calcium heptafluorotantalate (CaTaF7) (P2_1/m) | ML-r2SCAN meta-GGA | ω_LO,max: 684 cm-1
scandium pyrogermanate (Sc2Ge2O7) (P2_1/c) | ML-r2SCAN meta-GGA | ω_LO,max: 981 cm-1
Te2S (R3m) | ML-r2SCAN+rVV10 and r2SCAN | ω_LO,max: 274 cm-1
Cu2PO3(AsO4) (Cm) | ML-r2SCAN and HSE06 | ω_LO,max: 1177 cm-1
As2MnS4 (C2/m) | ML-r2SCAN and PBEsol+U | ω_LO,max: 358 cm-1
SrMg2Al2N4 (Cm) | ML-r2SCAN meta-GGA | ω_LO,max: 819 cm-1
defect chalcopyrite zinc aluminum telluride | ML-r2SCAN and r2SCAN+rVV10 | ω_LO,max: 335 cm-1
SrZnCdF6 (P-31c) | ML-r2SCAN+U and HSE06 | ω_LO,max: 457 cm-1
Be2GaGeSiN5 (C222) | ML-r2SCAN meta-GGA | ω_LO,max: 995 cm-1
Ba3Cu3BiMo2H6O18 (P2) | ML-r2SCAN+rVV10 and HSE06 | ω_LO,max: 3574 cm-1
gamma-K5YbMo4O16 | ML-r2SCAN meta-GGA | ω_LO,max: 970 cm-1
Ag2SnF6 (P2_1/c) | ML-r2SCAN meta-GGA | ω_LO,max: 575 cm-1
Ag2As2O7 (C2/c) | ML-r2SCAN and HSE06 | ω_LO,max: 926 cm-1
Gd2Ge4O11 (C2/c) | ML-r2SCAN and HSE06 | ω_LO,max: 921 cm-1
AgBeGaSe3 (P2) | ML-r2SCAN and r2SCAN+rVV10 | ω_LO,max: 524 cm-1
Ca2MgV6O18 (C2/m) | ML-r2SCAN meta-GGA | ω_LO,max: 1053 cm-1